Surrogate-model predictions for materials that may not exist.

1. monoclinic Cu3GaF8 in P21, monoclinic: ML-r2SCAN+U shifted to the HSE06 gap birefringence at long wavelengths 1.19
2. tetragonal Rb2CuI5 in I4mm, tetragonal: ML-r2SCAN+rVV10 shifted to the HSE06 gap birefringence at long wavelengths 1.89
3. rhombohedral Sr2NdSi14N21 in R-3c, rhombohedral: ML-r2SCAN shifted to the HSE06 gap birefringence at long wavelengths 0.0143
4. rhombohedral CoCr3Cl12 in R-3, rhombohedral: ML-r2SCAN+U+rVV10 shifted to the HSE06 gap birefringence at long wavelengths 0.062